Within ML-HSE06, glassy Se$_{39}$Ge$_{38}$Si$_{23}$ (remark: a learned potential made the glass) is found to have a predicted bandgap energy with band tails omitted of 1.79 eV.
Within ML-r²SCAN+D3, glassy S$_{67}$Sb$_{26}$Ga$_{7}$ (remark: a learned potential made the glass) is found to have a predicted bandgap energy with band tails omitted of 1.48 eV.
Within ML-HSE06, amorphous Si14Sb7Te68Se11 (remark: a learned potential made the glass) is found to have a predicted bandgap energy with band tails omitted of 1.45 eV.
Within ML-r2SCAN, amorphous Si72Y22Al6 oxynitride with 34% N (remark: a learned potential made the glass) is found to have a predicted electronic band gap taking tail states into account of 3.61 eV.
amorphous As27Sb17Ga20Te26Se10 was studied in ML-r²SCAN+D3 (remark: a learned potential made the glass), where its predicted bandgap energy with band tails omitted equals 1.23 eV.
glassy S$_{72}$As$_{15}$Ge$_{13}$ was studied in ML-r²SCAN+D3 (remark: a learned potential made the glass), where its predicted bandgap energy with band tails omitted equals 2.35 eV.
Within ML-r²SCAN+D3, glassy Te$_{36}$Sb$_{22}$Si$_{16}$Se$_{14}$Ge$_{12}$ (remark: a learned potential made the glass) is found to have a predicted bandgap energy with band tails omitted of 1.20 eV.
glassy As$_{32}$Se$_{32}$Ge$_{24}$Si$_{12}$ was studied in ML-HSE06 (remark: a learned potential made the glass), where its predicted bandgap energy with band tails omitted equals 1.82 eV.
glassy SiO$_{2}$-Sc$_{2}$O$_{3}$-Ta$_{2}$O$_{5}$ (28.6 mol% Sc$_{2}$O$_{3}$ and 14.3 mol% Ta$_{2}$O$_{5}$, balance SiO$_{2}$) was studied in ML-r2SCAN (remark: a learned potential made the glass), where its predicted electronic band gap taking tail states into account equals 4.05 eV.
glassy Te$_{37}$Se$_{27}$Ge$_{24}$Si$_{12}$ was studied in ML-r²SCAN+D3 (remark: a learned potential made the glass), where its predicted bandgap energy with band tails omitted equals 1.23 eV.
glassy SiO$_{2}$-Al$_{2}$O$_{3}$-TiO$_{2}$-Y$_{2}$O$_{3}$ (28.9 mol% TiO$_{2}$, 20.1 mol% Al$_{2}$O$_{3}$ and 5.7 mol% Y$_{2}$O$_{3}$, balance SiO$_{2}$) was studied in ML-r2SCAN (remark: a learned potential made the glass), where its predicted electronic band gap taking tail states into account equals 3.22 eV.
Within ML-r2SCAN, a-Si0.96Al0.04OxNy (N/(N+O) = 0.26) (remark: a learned potential made the glass) is found to have a predicted electronic band gap taking tail states into account of 3.90 eV.
glassy Y$_{0.6}$Si$_{0.4}$O$_{1.3}$N$_{0.27}$ was studied in ML-r2SCAN (remark: a learned potential made the glass), where its predicted electronic band gap taking tail states into account equals 3.67 eV.
glassy Si$_{0.75}$Ta$_{0.25}$O$_{1.34}$N$_{0.52}$ was studied in ML-r2SCAN (remark: a learned potential made the glass), where its predicted electronic band gap taking tail states into account equals 2.46 eV.
Within ML-r2SCAN, glassy La$_{2}$O$_{3}$-SiO$_{2}$-TiO$_{2}$ (44.9 mol% La$_{2}$O$_{3}$ and 7.2 mol% TiO$_{2}$, balance SiO$_{2}$) (remark: a learned potential made the glass) is found to have a predicted electronic band gap taking tail states into account of 4.04 eV.
glassy S$_{55}$Si$_{30}$As$_{15}$ was studied in ML-HSE06 (remark: a learned potential made the glass), where its predicted bandgap energy with band tails omitted equals 3.18 eV.